ML estimates for known or invented materials (not calculations)

## Cd(0001) on CaF2(110) (fluorite structure)
ML-r2SCAN+rVV10 results
remark: this method failed a lab check
work of adhesion (at most twice the metal's surface energy): 0.418 J/m²

## Au(111) on TaB(101) (CrB structure)
ML-r2SCAN+rVV10 results
remark: this method failed a lab check
work of adhesion (at most twice the metal's surface energy): 2.42 J/m²

## Fe(110) on B-ended NbB2(0001) (aluminium diboride structure)
ML-r2SCAN+rVV10 results
remark: this method failed a lab check
work of adhesion (at most twice the metal's surface energy): 4.82 J/m²

## NiSi2(110)–Al3Sc(111) interface
ML-r2SCAN+rVV10 results
remark: this method failed a lab check
work of adhesion (at most twice the metal's surface energy): 2.35 J/m²

## Sc-terminated ScB2(0001)–Ag(001) interface
ML-r2SCAN+rVV10 results
remark: this method failed a lab check
work of adhesion (at most twice the metal's surface energy): 2.68 J/m²

## La(111) on SrO(110) (rock salt structure)
ML-r2SCAN+rVV10 results
remark: this method failed a lab check
work of adhesion (at most twice the metal's surface energy): 1.54 J/m²

## LiTaO3(11−20)–Na(110) interface
ML-r2SCAN+rVV10 results
remark: this method failed a lab check
work of adhesion (at most twice the metal's surface energy): 0.54 J/m²

## TiAl-terminated Ti3AlC(111)–Os(0001) interface
ML-r2SCAN+rVV10 results
remark: this method failed a lab check
work of adhesion (at most twice the metal's surface energy): 5.7 J/m²

## ZrSiO4(100)–CuAu(101) interface
ML-r2SCAN+rVV10 results
remark: this method failed a lab check
work of adhesion (at most twice the metal's surface energy): 0.75 J/m²

## NbB(111)–V(110) interface
ML-r2SCAN+rVV10 results
remark: this method failed a lab check
work of adhesion (at most twice the metal's surface energy): 5.2 J/m²

## CdF2(111)–In(101) interface
ML-r2SCAN+rVV10 results
remark: this method failed a lab check
work of adhesion (at most twice the metal's surface energy): 0.53 J/m²

## Ta-terminated TaB2(0001)–Na(110) interface
ML-r2SCAN+rVV10 results
remark: this method failed a lab check
work of adhesion (at most twice the metal's surface energy): 0.54 J/m²